Surrogate-model predictions

compound & case & theory & binding energy (positive if they attract) (between neutral defects) [eV] \\
\hline
baddeleyite-type hafnium(IV) oxide & Li$_{i}$-Cu$_{i}$ & estimated HSE06 & 1.39 \\